# Approximate values from a learned model for known or invented materials (not first-principles results)

compound & symmetry & theory & surface energy [J/m²] \\
\hline
SrLaAgAu(001) slab & Amm2 & ML-DFT-r2SCAN & 0.59 \\